At the ML-r2SCAN+rVV10 level, amorphous Si88Al12 oxynitride with 11% N (remark: a learned potential made the glass) shows a modulus of elasticity in tension of 88 GPa.

At the ML-r2SCAN+rVV10 level, Al23.1Zr10.2Si4.5O58.5N3.7 glass (remark: a learned potential made the glass) shows a modulus of elasticity in tension of 140 GPa.

At the ML-r2SCAN+rVV10 level, amorphous La75Te25 oxide (remark: a learned potential made the glass) shows a modulus of elasticity in tension of 64 GPa.

According to ML-r2SCAN+rVV10, Sn-Ga-Mg-W-O glass (cation ratio Sn:Ga:Mg:W = 57:26:10:7) (remark: a learned potential made the glass) has a modulus of elasticity in tension of 122 GPa.

At the ML-r2SCAN+rVV10 level, aluminum-silicon-hydrogen glass (19 at.% Al, 50 at.% Si and 31 at.% H, mass density 2.495 g cm⁻³) (remark: a learned potential made the glass) shows a modulus of elasticity in tension of 121 GPa.

At the ML-r2SCAN+rVV10 level, Si0.337C0.663:H glass (17 at.% H, mass density 2.070 g cm⁻³) (remark: a learned potential made the glass) shows a modulus of elasticity in tension of 138 GPa.

At the ML-r2SCAN+rVV10 level, Al-La-Sn-O glass (cation ratio Al:La:Sn = 41:34:25) (remark: a learned potential made the glass) shows a modulus of elasticity in tension of 106 GPa.

According to ML-r2SCAN, amorphous Ni60Ta30Bi10 (remark: a learned potential made the glass; the modulus is about 15% above a fully relaxed glass's) has a modulus of elasticity in tension of 111 GPa.

According to ML-r2SCAN+rVV10, SiB4.818N3.273 glass (mass density 2.632 g cm⁻³) (remark: a learned potential made the glass) has a modulus of elasticity in tension of 270 GPa.

According to ML-r2SCAN, glassy iron-hafnium-nickel (53 at.% Fe, 25 at.% Hf and 22 at.% Ni) (remark: a learned potential made the glass; the modulus is about 15% above a fully relaxed glass's) has a modulus of elasticity in tension of 123 GPa.

At the ML-r2SCAN+rVV10 level, amorphous Al86Si9Zr5 oxide (remark: a learned potential made the glass) shows a modulus of elasticity in tension of 151 GPa.

According to ML-r2SCAN+rVV10, Zr/Mg/La-doped B2O3 glass (6 cation % Zr, 6 cation % Mg and 5 cation % La) (remark: a learned potential made the glass) has a modulus of elasticity in tension of 48.5 GPa.